Properties predicted by machine learning

Be3AlPTe3 (space group Pmc21) by ML-DFT-HSE06 -> predicted minimum direct band gap 2.29 eV
CdAlF$_{6}$ (space group P-1) by ML-r2SCAN+U -> predicted minimum direct band gap 0.50 eV
germanium disulfide (space group P3$_{1}$21) by ML-DFT-HSE06 -> predicted minimum direct band gap 3.52 eV
AgYTeSe (space group P3m1) by ML-r2SCAN+rVV10 -> predicted minimum direct band gap 2.08 eV
Rb$_{3}$VO$_{3}$S (space group P2$_{1}$) by ML-DFT-r2SCAN -> predicted minimum direct band gap 3.44 eV
gadolinium iodate (space group P3$_{2}$21) by ML-DFT-HSE06 -> predicted minimum direct band gap 5.05 eV
gallium(III) telluride (space group Cc) by ML-r2SCANh -> predicted minimum direct band gap 1.63 eV
Ca$_{2}$SnZrO$_{6}$ (space group P2$_{1}$/c) by ML-r2SCAN+U -> predicted minimum direct band gap 4.90 eV
CaAgI3 (space group R-3) by ML-DFT-r2SCAN -> predicted minimum direct band gap 3.48 eV
AgCdGaTe$_{3}$ (space group Cc) by ML-HSE06+D3 -> predicted minimum direct band gap 1.12 eV
C$_{7}$H$_{8}$FNO$_{2}$Cr (space group P2$_{1}$/c) by ML-r2SCAN+rVV10 -> predicted minimum direct band gap 3.08 eV
CuC$_{3}$N$_{7}$H$_{2}$ (space group P2$_{1}$/c) by ML-DFT-HSE06 -> predicted minimum direct band gap 3.43 eV
CsRbWSeS$_{2}$ (space group C2/m) by ML-r2SCAN+rVV10 -> predicted minimum direct band gap 1.24 eV
Ba$_{2}$TiTeO$_{6}$ (space group Pbca) by ML-DFT-HSE06 -> predicted minimum direct band gap 3.79 eV
Sn$_{2}$SbSe$_{2}$I$_{3}$ (space group Cmc2$_{1}$) by ML-r2SCAN+rVV10 -> predicted minimum direct band gap 1.13 eV
Hg$_{2}$NiAlN$_{3}$ (space group C2/m) by ML-DFT-r2SCAN -> predicted minimum direct band gap 0.60 eV